Estimated by a model fitted to DFT

{"formula": "β-Si3N4", "sg": "P63/m", "case": "silicon vacancy beside a B_Si substitution", "xc": "ML-estimated HSE06", "remark": "shallow levels aren't counted", "thermodynamic -4/-5 level above the valence band [eV]": 4.08}
{"formula": "cubic CeO2", "case": "K on Ce's site next to Se on O's site", "xc": "ML-predicted HSE06", "remark": "shallow levels aren't counted", "+5/+3 charge-state transition energy above the VBM [eV]": 0.59}
{"formula": "cubic In2O3", "case": "nearest-neighbor pair of a H atom at an interstitial site and a Re atom occupying an In site", "xc": "ML-HSE06", "remark": "shallow levels aren't counted", "thermodynamic charge transition level (+5/+4) from the valence band [eV]": 1.11}
{"formula": "2H-WS2", "case": "Cl on S's site next to Zn on W's site", "xc": "ML-predicted HSE06", "remark": "shallow levels aren't counted", "ε(0/-1) referenced to the valence band edge [eV]": 0.24}
{"formula": "anatase TiO2", "sg": "I41/amd", "case": "complex of Al replacing a Ti atom and a Sc atom occupying a Ti site", "xc": "ML-predicted HSE06", "remark": "shallow levels aren't counted", "(+1/0) level measured from the valence band maximum [eV]": 0.67}
{"formula": "wurtzite GaN", "case": "Mg_Ga substitution next to niobium at a gallium site", "xc": "surrogate HSE06", "remark": "shallow levels aren't counted", "ε(+1/0) − E_V [eV]": 2.54}
{"formula": "bulk hexagonal BN", "case": "magnesium atom occupying a boron site beside a carbon atom occupying a nitrogen site", "xc": "ML-HSE06", "remark": "shallow levels aren't counted", "position of the -1/-2 level above the VBM [eV]": 4.22}
{"formula": "cuprite Cu2O", "case": "Cl on O's site next to S on O's site", "xc": "estimated HSE06", "remark": "shallow levels aren't counted", "ε(+1/-1) − E_V [eV]": 1.3}
{"formula": "silicon", "case": "one Mn atom in an interstitial position paired with the F_i defect at nearest-neighbour distance", "xc": "ML-predicted HSE06", "remark": "shallow levels aren't counted", "transition level above valence band (+2/+1) [eV]": 0.09}
{"formula": "crystalline InGaZnO4, with Ga and Zn ordered in rows", "case": "Ca substituting for In and one Li atom in place of a host In atom side by side", "xc": "ML-estimated HSE06", "remark": "shallow levels aren't counted", "thermodynamic charge transition level (-1/-2) from the valence band [eV]": 1.21}
{"formula": "zinc-blende GaAs", "sg": "F-43m", "case": "titanium substituting for gallium next to a hydrogen atom at an interstitial site", "xc": "ML-estimated HSE06", "remark": "shallow levels aren't counted", "(0/-1) level measured from the valence band maximum [eV]": 1.25}
{"formula": "hexagonal La2O3", "sg": "P-3m1", "case": "S on O's site next to Si on La's site", "xc": "ML-predicted HSE06", "remark": "shallow levels aren't counted", "transition level above valence band (+7/+5) [eV]": 1.02}
{"formula": "monoclinic ZrO2", "case": "In on Zr's site next to interstitial H", "xc": "ML-HSE06", "remark": "shallow levels aren't counted", "0/-2 thermodynamic level (from VBM) [eV]": 4.27}
{"formula": "beta-Ga2O3", "case": "1NN complex of substitutional Nb on the Ga site with W substituting for Ga", "xc": "ML-predicted HSE06", "remark": "shallow levels aren't counted", "transition level for +2/+1 relative to the VBM [eV]": 3.05}
{"formula": "polar orthorhombic HfO2", "case": "one W atom in place of a host Hf atom as a nearest neighbour of Sr on the Hf sublattice", "xc": "surrogate HSE06", "remark": "shallow levels aren't counted", "energy of the -5/-6 transition above the valence band top [eV]": 5.67}
{"formula": "zinc-blende ZnS", "sg": "F-43m", "case": "Te substituting for S next to a Fe atom at an interstitial site", "xc": "ML-predicted HSE06", "remark": "shallow levels aren't counted", "+2/+1 level, VBM-referenced [eV]": 0.88}
{"formula": "corundum (Al2O3)", "case": "nearest-neighbour configuration of substitutional Te on the O site and Li substituting for Al", "xc": "estimated HSE06", "remark": "shallow levels aren't counted", "E(+4/+3) − E_VBM [eV]": 0.99}
{"formula": "wurtzite AlN", "case": "extra Al atom between lattice sites and C occupying one N site on neighbouring sites", "xc": "surrogate HSE06", "remark": "shallow levels aren't counted", "position of the +2/0 level above the VBM [eV]": 4.23}
{"formula": "bixbyite Y2O3", "case": "Ag on the Y sublattice paired with the Co interstitial at nearest-neighbour distance", "xc": "surrogate HSE06", "remark": "shallow levels aren't counted", "transition level above valence band (+3/+2) [eV]": 0.4}
{"formula": "cubic InP", "sg": "F-43m", "case": "N_P substitution next to a missing In atom", "xc": "ML-predicted HSE06", "remark": "shallow levels aren't counted", "transition level above valence band (-1/-2) [eV]": 0.65}
{"formula": "zinc-blende SiGe", "sg": "F-43m", "case": "single Se atom replacing Ge directly beside a single O interstitial, an ordered alloy", "xc": "estimated HSE06", "remark": "shallow levels aren't counted", "transition level above valence band (+1/0) [eV]": 0.7}
{"formula": "zinc-blende GaSb", "sg": "F-43m", "case": "Ag on Ga's site next to N on Sb's site", "xc": "surrogate HSE06", "remark": "shallow levels aren't counted", "position of the -1/-2 level above the VBM [eV]": 0.25}
{"formula": "rock-salt MgO", "case": "C on O's site next to Li on Mg's site", "xc": "estimated HSE06", "remark": "shallow levels aren't counted", "thermodynamic charge transition level (+1/0) from the valence band [eV]": 2.9}
{"formula": "Hf0.5Zr0.5O2 in hafnia's polar orthorhombic form, with Hf and Zr in alternate (001) planes", "case": "Ge_Hf-N_O complex", "xc": "estimated HSE06", "remark": "shallow levels aren't counted", "(-1/-3) level measured from the valence band maximum [eV]": 4.66}